{"compound": "ordered Mg0.5Hg0.25Cd0.25S", "space_group": "P-42m", "method": "ML-r2SCAN meta-GGA", "(k_t²)_max [%]": 2.2}
{"compound": "RbZnGa3P5", "space_group": "P2", "method": "ML-r2SCAN meta-GGA", "hydrostatic d coefficient magnitude [pC/N]": 1.1}
{"compound": "Sc2ZnSn2Pd2Pt", "space_group": "F-43m", "method": "ML-r2SCAN meta-GGA", "R(633 nm) [%]": 53}
{"compound": "LaTiSb2", "space_group": "P4/nmm", "method": "ML-r2SCAN meta-GGA", "elastic stiffness constant C13 [GPa]": 44}
{"compound": "Li2KMnCl6", "space_group": "P-1", "method": "ML-HSE06 hybrid DFT", "estimated Eg^SOC [eV]": 2.2}
{"compound": "Sc3Rh2Si4", "space_group": "P4mm", "method": "ML-r2SCAN meta-GGA", "minimum unscreened plasma energy over polarizations [eV]": 2.2}
{"compound": "Mn3Ag", "space_group": "Immm", "method": "ML-r2SCAN meta-GGA", "elastic stiffness constant C11 [GPa]": 132}
{"compound": "Y2Ag2Zn15", "space_group": "R-3m", "method": "ML-r2SCAN meta-GGA", "lowest plasmon energy [eV]": 12}
{"compound": "GeSeS", "space_group": "Pc", "method": "ML-HSE06+D3", "estimated Eg^SOC [eV]": 2.6}
{"compound": "Cu2GeAu3", "space_group": "P4/mmm", "method": "ML-r2SCAN meta-GGA", "P-wave velocity VP [km/s]": 3.3}
{"compound": "MgSe2O5", "space_group": "Pbcn", "system": "(010) surface, from the bulk band edges", "method": "ML-HSE06 hybrid DFT", "electron affinity [eV]": 3.1}
{"compound": "Ag3Sb", "space_group": "P63/mmc", "method": "ML-r2SCAN meta-GGA", "modulus of elasticity in tension [GPa]": 50}
{"compound": "Mg3GeSi2O9", "space_group": "P21/c", "method": "ML-r2SCAN with spin–orbit coupling", "valence-band linear Rashba/Dresselhaus spin-splitting coefficient [eV Å]": 0.000}
{"compound": "CaCu4Mn2", "space_group": "P42/mnm", "system": "neutral Mn vacancy, Mn-rich", "method": "ML-r2SCAN meta-GGA", "net magnetic moment change Δμ [μ_B]": 4.5}
{"compound": "Lu5Ni2Ir3O15", "space_group": "R-3", "method": "ML-r2SCAN+U", "ħω_p (max) [eV]": 0.4}
{"compound": "Sc2Pd5Au", "space_group": "Pbam", "method": "ML-r2SCAN meta-GGA", "imaginary dielectric function ε2 (interband only) at 0.5 eV": 5}
{"compound": "Zr2V3Mo", "space_group": "R-3m", "method": "ML-r2SCAN meta-GGA", "elastic stiffness constant C33 [GPa]": 197}
{"compound": "TaIrNi14", "space_group": "P4/mmm", "method": "ML-r2SCAN meta-GGA", "minimum plasma frequency [eV]": 2.8}
{"compound": "Ba3Si2O5Br4", "space_group": "P4212", "method": "ML-r2SCAN meta-GGA", "net magnetic moment μ [Bohr magnetons per atom]": 0.00}
{"compound": "Ba4ZrAl3Ga6Au8", "space_group": "I4/m", "method": "ML-r2SCAN meta-GGA", "R(550 nm) [%]": 57}
{"compound": "CsBaGaF6", "space_group": "P312", "method": "ML-r2SCAN meta-GGA", "me*[001] [mₑ]": 0.6}
{"compound": "Fe2PbO5", "space_group": "C2/c", "method": "ML-r2SCAN+U", "frequency of the highest longitudinal optical (LO) mode at the Γ point [cm-1]": 691}
{"compound": "silicon tin zinc gallium oxide glass (Sn/(Si+Sn+Zn+Ga) = 0.24, Zn/(Si+Sn+Zn+Ga) = 0.11, Ga/(Si+Sn+Zn+Ga) = 0.08)", "method": "ML-r2SCAN+rVV10", "remark": "a learned potential made the glass", "average coordination number of the cations": 4.4}
{"compound": "C10H19NO6", "space_group": "P1", "method": "ML-r2SCAN with spin–orbit coupling", "k-linear conduction-band spin-splitting coefficient [eV Å]": 0.015}
{"compound": "SrCoIn2Sn", "space_group": "I4mm", "method": "ML-r2SCAN meta-GGA", "dip reflectance [%]": 51}
{"compound": "Th3SbN3", "space_group": "R-3", "method": "ML-r2SCAN meta-GGA", "me*[001] [mₑ]": 0.7}
{"compound": "Cs2InBr5", "space_group": "P4/mmm", "method": "ML-r2SCAN+rVV10 and r2SCAN", "IIR of the strongest band [km/mol]": 197}
{"compound": "Sr2AgAu", "space_group": "Amm2", "method": "ML-r2SCAN meta-GGA", "Fermi-level density of states [per eV per atom]": 0.59}
{"compound": "Ba3Ni2Zn3", "space_group": "Cmcm", "method": "ML-r2SCAN meta-GGA", "optical absorption per unit volume of a small spherical particle in water between 700 and 1350 nm [μm²/μm³]": 6.3}
{"compound": "Ac4LuIn2Re2O13", "space_group": "P3m1", "method": "ML-r2SCAN meta-GGA", "vibrational free energy at 298 K [meV atom⁻¹]": 14}
{"compound": "MgPd6Ag2", "space_group": "P42/mnm", "method": "ML-r2SCAN meta-GGA", "root-mean-square Fermi velocity [×10⁵ m/s]": 4.1}
{"compound": "Ca2Ni3Al", "space_group": "P4/n", "method": "ML-r2SCAN meta-GGA", "R(633 nm) [%]": 61}